# ML estimates (not first-principles results)

- Ca₂Si(100) on Ge(110): ML-r2SCAN+rVV10 (remark: this method failed a lab check) W_sep 1.71 J m-2
- CdF₂(111)/tetragonal HfO₂(101), lattice match 2: ML-r2SCAN+rVV10 with HSE06 band edges ΔEv (CdF₂ relative to HfO₂) -1.85 eV
- K7Zr6F31 in R-3: ML-r2SCAN0 (remark: without LO-TO splitting) highest optical phonon frequency at Γ 606 cm-1
- MgSi₁₁C₁₁ in P3m1: ML-DFT-r2SCAN static dielectric constant κ 10.4
- dilithium cyanamide (Li₂CN₂) in I4/mmm, cerium atom occupying a lithium lattice site: ML-r2SCAN with HSE06 band edges (remark: further charges may be stable) (+/0) thermodynamic transition level above the valence band edge 3.42 eV
- Y6Cr2IrO5 in Pm-3m: ML-r2SCAN+rVV10 predicted VBM–CBM gap 0.00 eV
- MnNi₂Hg₄Te₂Se₄ in P3m1: ML-r2SCAN+rVV10 enthalpy of formation -0.23 eV/atom
- Cu₅Ni₁₂Hg₆O₂₃(101̄0) in P321, from the bulk band edges: ML-DFT-r2SCAN ionization potential (IP) 5.23 eV
- dicalcium nitride hydride (Ca₂NH) in R3̄m: ML-r2SCANh static dielectric constant κ 14.6
- Li4Sc2S5 in Cmmm: ML-DFT-r2SCAN directionally averaged lattice thermal conductivity κl at 300 K for a monoisotopic composition (Peierls–Boltzmann equation, r2SCAN) 3.9 W/m-K
- RhPt9Al2 in P4/mmm, (102) surface: ML-DFT-r2SCAN γ_surf 1.91 J m-2
- film of Ni(111) on B-type pentoxide-structured Ta₂O₅(100): ML-r2SCAN+rVV10 with HSE06 band edges n-type barrier height 0.95 eV
- monolayer MoSSe (S side down)/Al(100) interface: ML-r2SCAN+rVV10 work of separation without relaxation 0.49 J m-2
- CoInF₅ in C2/c: ML-r2SCAN+U effective mass (holes) 18.6 m₀
- In₀.₆₂₅Al₀.₂₅Ga₀.₁₂₅As/In₀.₃₁₂₅Ga₀.₆₈₇₅As₀.₃₁₂₅Sb₀.₆₈₇₅ heterojunction, coherently strained to (110)-oriented InP: ML-HSE06 with spin–orbit coupling (remark: this method failed a lab check) ΔEv (In₀.₆₂₅Al₀.₂₅Ga₀.₁₂₅As relative to In₀.₃₁₂₅Ga₀.₆₈₇₅As₀.₃₁₂₅Sb₀.₆₈₇₅) -0.84 eV
- Be₂SnSiP₄ in I4̄: ML-DFT-r2SCAN static dielectric constant κ 10.9